Surrogate-model predictions

cubic LaZn(100)/cubic ZnAl2O4(100) interface
functional: ML-estimated r2SCAN+rVV10
remark: this method failed a lab check: work of separation
interfacial work of separation: 3.2 J/m2

hexagonal WC(10-11)/orthorhombic K2PtS2(011) interface
functional: ML-estimated r2SCAN+rVV10
remark: this method failed a lab check: work of separation
interfacial work of separation: 0.88 J/m2

P-6m2 WN(0001) on Pnma LaInO3(110)
functional: ML-estimated r2SCAN+rVV10
remark: this method failed a lab check: work of separation
interfacial work of separation: 2.86 J/m2

P63/mmc Tl(0001) on Pm-3n Nb3Ge(111)
functional: ML-estimated r2SCAN+rVV10
interfacial work of separation: 2.02 J/m2

Pbcn Mo2C(010) on P6222 NbSi2(10-11)
functional: ML-estimated r2SCAN+rVV10
interfacial work of separation: 4.29 J/m2

rutile IrO2(100)/chalcopyrite ZnSnSb2(110) interface
functional: ML-estimated r2SCAN+rVV10
remark: this method failed a lab check: work of separation
interfacial work of separation: 1.98 J/m2

cubic YIr2(111)/tetragonal Sr2TiO4(001) interface
functional: ML-estimated r2SCAN+rVV10
remark: this method failed a lab check: work of separation
interfacial work of separation: 1.37 J/m2

tetragonal ZrSiS(001)/tetragonal BaCu2O2(001) interface
functional: ML-estimated r2SCAN+rVV10
remark: this method failed a lab check: work of separation
interfacial work of separation: 0.85 J/m2

rhombohedral SrCN2(01-12)/cubic BAs(110) interface
functional: ML-estimated r2SCAN+rVV10
interfacial work of separation: 0.35 J/m2

interface between Pt3Sn(111) and Si2N2O(010)
functional: ML-estimated r2SCAN+rVV10
remark: this method failed its lab check
interfacial work of separation: 2.03 J/m2

Im-3m Li(111) on Fm-3m Cu(100)
functional: ML-estimated r2SCAN+rVV10
interfacial work of separation: 2.03 J/m2

P63/mmc Ti2InN(0001) on Fm-3m PtIn2(111)
functional: ML-estimated r2SCAN+rVV10
interfacial work of separation: 3 J/m2

cubic LaP(100)/cubic RuGe(100) interface
functional: ML-estimated r2SCAN+rVV10
interfacial work of separation: 1.84 J/m2

orthorhombic SrRuO3(010)/trigonal Sc2C(10-10) interface
functional: ML-estimated r2SCAN+rVV10
interfacial work of separation: 4.76 J/m2

rhombohedral MoS2(0001)/cubic GeTe(111) interface
functional: ML-estimated r2SCAN+rVV10
interfacial work of separation: 0.31 J/m2

fluorite-type PtIn2(111)/CsCl-type NdHg(111) interface
functional: ML-estimated r2SCAN+rVV10
interfacial work of separation: 2.1 J/m2

cubic HoTe(100)/tetragonal ZrH2(101) interface
functional: ML-estimated r2SCAN+rVV10
interfacial work of separation: 1.2 J/m2

AgMg(110) on CaTiO3(001) (orthorhombic perovskite structure)
functional: ML-estimated r2SCAN+rVV10
remark: this method failed a lab check: a work of adhesion's change between two substrates
interfacial work of separation: 1.09 J/m2

P4/mmm NbIr(101) on R-3m NaScO2(10-11)
functional: ML-estimated r2SCAN+rVV10
remark: this method failed a lab check: work of separation
interfacial work of separation: 1.42 J/m2

β-YSF(0001)/cubic Ge(111) interface
functional: ML-estimated r2SCAN+rVV10
interfacial work of separation: 0.74 J/m2

hexagonal Mg(0001)/orthorhombic Y4C5(010) interface
functional: ML-estimated r2SCAN+rVV10
interfacial work of separation: 1.7 J/m2

hexagonal Pt2Si3(0001)/CsCl-type LiTl(100) interface
functional: ML-estimated r2SCAN+rVV10
interfacial work of separation: 2.05 J/m2

body-centered tetragonal In(001)/C15 MgCu2(100) interface
functional: ML-estimated r2SCAN+rVV10
interfacial work of separation: 2.1 J/m2

P3112 V6C5(0001) on P63/mcm Nb5N6(0001)
functional: ML-estimated r2SCAN+rVV10
interfacial work of separation: 2.85 J/m2

Heusler Co2MnSn(100)/tetragonal AgLaOS(102) interface
functional: ML-estimated r2SCAN+rVV10
remark: this method failed a lab check: work of separation
interfacial work of separation: 2.2 J/m2

fcc Ag(100)/hexagonal ZrB2(10-11) interface
functional: ML-estimated r2SCAN+rVV10
interfacial work of separation: 2.38 J/m2

tetragonal ZrS(001)/orthorhombic Sb2S3(101) interface
functional: ML-estimated r2SCAN+rVV10
remark: this method failed a lab check: work of separation
interfacial work of separation: 0.55 J/m2

hexagonal TaS2(0001)/orthorhombic W2C(010) interface
functional: ML-estimated r2SCAN+rVV10
interfacial work of separation: 2.3 J/m2

P63mc Ru7B3(0001) on Pm-3n Nb3Te(111)
functional: ML-estimated r2SCAN+rVV10
interfacial work of separation: 5.56 J/m2

tetragonal MnAl(001)/L12 VRh3(100) interface
functional: ML-estimated r2SCAN+rVV10
interfacial work of separation: 4.96 J/m2

Au(001) on MoN-ended MoN(11−20) (δ-MoN structure)
functional: ML-estimated r2SCAN+rVV10
remark: this method has passed no lab check, and failed one on pairs that react
interfacial work of separation: 2.56 J/m2

cubic LiCl(100)/SiO2(001) [P41212] interface
functional: ML-estimated r2SCAN+rVV10
interfacial work of separation: 1.24 J/m2